Estimates, from a fitted model

BaNi12B5.9Ga0.1 displays an ML-estimated volume per atom V₀ of 10.8 Å³.

Fe₂TlSe₂GeCl₁₇ displays an ML-estimated volume per atom V₀ of 28 Å³.

SrC displays an ML-estimated volume per atom V₀ of 27 Å³.

In₃Ce₅ [P4/ncc, no. 130] displays an ML-estimated volume per atom V₀ of 32 Å³.

Cr₂BaAsO₁₁ [P1̄, no. 2] displays an ML-estimated volume per atom V₀ of 15.2 Å³.

Ti₄Y₂Sr₆O₁₇ displays an ML-estimated volume per atom V₀ of 13.3 Å³.